Learned estimates of DFT results:

| Compound | Symmetry | System | Method | Remark | Result |
|---|---|---|---|---|---|
| HfU3Tc15SbPt | Pnma | (101) facet | ML-r2SCAN meta-GGA | - | surface energy σ 2.22 J/m² |
| Sb2O2S | Pnnm | O and S on each other's sites, charge: 0 | ML-r2SCAN meta-GGA | - | total energy change on exchanging the positions of two nearby atoms 1.71 eV |
| LaS on InAs(110) | - | - | ML-r2SCAN meta-GGA | - | interface energy 0.40 J/m² |
| lutetium nickel germanide (LuNiGe) | Pnma | neutral lutetium-site vacancy (VLu), Lu-rich | ML-r2SCAN meta-GGA | - | energy of formation 3.67 eV |
| In (indium) | I4/mmm | dilute solid solution of tellurium | ML-r2SCAN meta-GGA | - | heat of solution with respect to the pure elemental solute 0.04 eV |
| amorphous Sn0.9Mg0.1O1.63P0.18 gate dielectric on 4H-SiC | - | - | ML-r2SCAN with hybrid band edges | a learned potential made the glass; this method failed a lab check | conduction-band offset ΔE_c (Sn0.9Mg0.1O1.63P0.18 relative to 4H-SiC) -1.04 eV |
| amorphous Hf20.3Al12.2Ta2.4O65 | - | - | ML-r2SCAN+rVV10 | a learned potential made the glass | modulus of elasticity 151 GPa |
| Sr2YSbO6 | P21/c | La on Y's site, in the growth that favours it most | ML-r2SCAN with HSE06 band edges | further charges may be stable | formation energy (E_F = E_g/2) 0.46 eV |
| FeCo4Al3 | P4/mmm | neutral Co vacancy, Co-rich | ML-r2SCAN meta-GGA | - | energy of formation 1.45 eV |
| F-43m BP(111)B on Fm-3m Be2C(111) | - | - | ML-r2SCAN+rVV10 with HSE06 band edges | - | valence-band edge of BP above that of Be2C -0.02 eV |
| Sc3Si5/3C-SiC (001) stack | - | - | ML-r2SCAN with HSE06 band edges | this method failed a lab check | Schottky barrier height for electrons 0.08 eV |
| TiB (001)/bcc W (110) stack, lattice match 2 | - | - | ML-r2SCAN+rVV10 | this method failed a lab check | separation work 5.19 J/m² |
| Sr2Sc2(B2O5)(BO3)2 | C2/c | Sr on Sc's site, in the growth that favours it most | ML-r2SCAN with HSE06 band edges | further charges may be stable | formation energy (E_F = E_g/2) 0.60 eV |
| Sr2MgB6O12 | R-3 | neutral magnesium-site vacancy (VMg), Mg-rich | ML-r2SCAN meta-GGA | - | energy of formation 11.09 eV |
| amorphous B22.4Sc17.6O60 | - | - | ML-r2SCAN with HSE06's shift | a learned potential made the glass; this method failed a lab check | estimated optical gap E_opt from Tauc extrapolation 6.04 eV |
| ScRh5In4 | C2/m | - | ML-r2SCAN meta-GGA | - | estimated energy gap 0.00 eV |